Properties predicted by machine learning for materials that may not exist (not calculations).

At the ML-r2SCAN with HSE06 band edges level, Ca₅Si₃/ZnO(0001̄) (remark: this method failed a lab check) shows a Schottky barrier height for electrons of 0.09 eV. According to ML-r2SCAN with HSE06 band edges, IrSn₂/InGaAs₂(110) (remark: this method failed a lab check) has a Schottky barrier height for electrons of 0.04 eV. According to ML-r2SCAN with HSE06 band edges, Lu/ZnO(0001) (remark: this method failed a lab check) has a Schottky barrier height for electrons of 0.14 eV. According to ML-r2SCAN with HSE06 band edges, Nb₅Si₃/Cd₂SeTe(001) (remark: this method failed a lab check) has a Schottky barrier height for electrons of 0.03 eV. According to ML-r2SCAN with HSE06 band edges, Hf₃Rh₅/Ge(110) (remark: this method failed a lab check) has a Schottky barrier height for electrons of 0.55 eV. According to ML-r2SCAN with HSE06 band edges, SrSi/ZnTe(110) (remark: this method failed a lab check) has a Schottky barrier height for electrons of 0.65 eV. According to ML-r2SCAN with HSE06 band edges, ScB2 on AlN(10-10) (remark: this method failed a lab check) has a Schottky barrier height for electrons of 2.56 eV. According to ML-r2SCAN with HSE06 band edges, Ni₅Ga₃/GaAs(001) (remark: this method failed a lab check) has a Schottky barrier height for electrons of 0.69 eV. According to ML-r2SCAN with HSE06 band edges, PtTe/Ge(111) (remark: this method failed a lab check) has a Schottky barrier height for electrons of 0.71 eV. At the ML-r2SCAN with HSE06 band edges level, RhSn₂/6H-SiC(0001) (remark: this method failed a lab check) shows a Schottky barrier height for electrons of 1.23 eV. At the ML-r2SCAN with HSE06 band edges level, ErS/Ge(111) (remark: this method failed a lab check; 4f levels left out) shows a Schottky barrier height for electrons of 0.61 eV. According to ML-r2SCAN with HSE06 band edges, YRh/InAlP₂(001) (remark: this method failed a lab check) has a Schottky barrier height for electrons of 0.82 eV. According to ML-r2SCAN with HSE06 band edges, ErH₂/β-Ga₂O₃(100) (remark: this method failed a lab check; 4f levels left out) has a Schottky barrier height for electrons of 0.02 eV. At the ML-r2SCAN with HSE06 band edges level, Cr₃Ga/Si(111), with interfacial Au (remark: this method failed a lab check) shows a Schottky barrier height for electrons of 0.50 eV. According to ML-r2SCAN with HSE06 band edges, CrP2 on AlGaN2(000-1) (remark: this method failed a lab check) has a Schottky barrier height for electrons of 1.46 eV. According to ML-r2SCAN with HSE06 band edges, RhSb/AlN(0001̄) (remark: this method failed a lab check) has a Schottky barrier height for electrons of 3.38 eV.